Within an ML model of a dielectric-dependent hybrid + spin-orbit coupling, β-Al0.75In0.5Ga0.75O3/β-Al0.25Ga1.75O3 grown on β-Al0.75Ga1.25O3(010) (remark: this method failed a lab check) is found to have a conduction band offset of β-Al0.25Ga1.75O3 with respect to β-Al0.75In0.5Ga0.75O3 of 0.38 eV. Within ML-r2SCAN+rVV10, a stack of two FeSe2 monolayers (remark: this method failed a lab check) is found to have a separation energy per unit area of 0.422 J/m2. the Al(110)–WSSe monolayer (S side down) interface was studied in ML-r2SCAN+rVV10, where its rigid work of separation equals 0.59 J/m2. Al31As31AtCu (R3m) was studied in ML-HSE06 hybrid DFT, where its high-frequency dielectric constant ε_∞ equals 8.4. Within ML-r2SCAN+rVV10 with HSE06 band edges, the RhTe2–TiS3 monolayer interface (remark: this method failed a lab check) is found to have a Schottky barrier to the conduction band of 0.52 eV. a (001)-oriented Ga2PtSr2 surface (C2/m) was studied in ML-RPBE, where its E_ad of H using RPBE equals -0.28 eV. Within ML-HSE06 hybrid DFT, Cl6F18Mn4Pb3Sr (P-3) is found to have an estimated electronic band gap of 1.40 eV. Within ML-r2SCAN meta-GGA, GaSc18Si2Sn6 (P2/m) is found to have a free-carrier plasma frequency of 1.39 eV.